Estimates for ideal, clean interfaces

ML-r²SCAN+rVV10 predicts that a film of hexagonal Hf₃Al₃C₅(0001) on pyrite-type PdAs₂(111) has a work of separation of 2.8 J/m².
ML-r²SCAN+rVV10 gives a film of tetragonal NbPd₃(101) on tetragonal Nb₃B₂(100) a work of separation of 5.29 J/m².
ML-r²SCAN+rVV10 gives a film of L12 HfIr₃(100) on tetragonal BaTiO₃(110) (remark: this method failed a lab check: work of separation) a work of separation of 2.03 J/m².
ML-r²SCAN+rVV10 predicts that a film of rutile IrO₂(101) on monoclinic Ca₃V₂O₈(100) (remark: this method failed a lab check: work of separation) has a work of separation of 1.07 J/m².
ML-r²SCAN+rVV10 gives a film of hexagonal Hf(101̄0) on cubic V₃Sb(100) a work of separation of 4.23 J/m².
ML-r²SCAN+rVV10 gives a film of C15 YNi₂(100) on hexagonal NiSb(101̄0) a work of separation of 2.61 J/m².
ML-r²SCAN+rVV10 predicts that Fm-3m Co2FeAl(111) on Fd-3m LuIr2(111) has a work of separation of 4.16 J/m².
ML-r²SCAN+rVV10 predicts that a film of loellingite FeAs₂(010) on defect chalcopyrite ZnAl₂Se₄(100) has a work of separation of 0.36 J/m².
ML-r²SCAN+rVV10 predicts that P-3m1 BaMg2Sb2(10-11) on I-42m Cu2CdSnTe4(101) has a work of separation of 0.69 J/m².
ML-r²SCAN+rVV10 gives a film of trigonal TiS₂(0001) on cubic LaP(100) a work of separation of 0.88 J/m².
ML-r²SCAN+rVV10 gives a film of cubic Mo₃Ga(111) on fluorite-type PtIn₂(111) a work of separation of 2.78 J/m².
ML-r²SCAN+rVV10 gives a film of hexagonal AuSn(101̄1) on CsCl-type SmRh(111) a work of separation of 2.66 J/m².
ML-r²SCAN+rVV10 predicts that Fd-3m MgAl2O4(110) on Pnma SrHfO3(001) has a work of separation of 2.84 J/m².
ML-r²SCAN+rVV10 predicts that a film of cubic CaS(100) on rhombohedral RbSmSe₂(101̄4) has a work of separation of 0.47 J/m².
ML-r²SCAN+rVV10 gives a film of hexagonal ZnO(101̄0) on trigonal CaMg₂N₂(101̄1) a work of separation of 1.41 J/m².
ML-r²SCAN+rVV10 gives a film of tetragonal Sn(110) on orthorhombic Ca₂Si(001) (remark: this method failed a lab check: work of separation) a work of separation of 1.52 J/m².
ML-r²SCAN+rVV10 predicts that a film of hexagonal NbAu₂(101̄0) on trigonal Ta₂C(0001) has a work of separation of 5.18 J/m².
ML-r²SCAN+rVV10 predicts that a film of hexagonal MoTe₂(0001) on monoclinic Ga₄GeO₈(001) has a work of separation of 0.38 J/m².
ML-r²SCAN+rVV10 predicts that a film of bcc Nb(100) on antiperovskite Ti₃AlN(100) has a work of separation of 3.6 J/m².
ML-r²SCAN+rVV10 predicts that Cmcm TiSi2(001) on Fm-3m TaN(100) has a work of separation of 2.25 J/m².
ML-r²SCAN+rVV10 predicts that Al₃Sc(111) on a ThO₂(111) substrate (remark: this method failed a lab check: a work of adhesion's change between two substrates) has a work of separation of 0.89 J/m².
ML-r²SCAN+rVV10 predicts that P6/mmm SrPd5(11-21) on P63/mmc Mo2GaC(0001) has a work of separation of 3.99 J/m².
ML-r²SCAN+rVV10 predicts that a film of hexagonal Ru₂B₃(101̄2) on hexagonal AlN(101̄0) (remark: this method failed a lab check: work of separation) has a work of separation of 3.24 J/m².
ML-r²SCAN+rVV10 gives a film of orthorhombic CuTe(001) on cubic Fe(110) a work of separation of 1.5 J/m².